# Estimates from a network trained on simulations for materials that may not exist

ML-HSE06 run on LaAuS₂ in #166 finished: electronic contribution to the dielectric constant = 4.92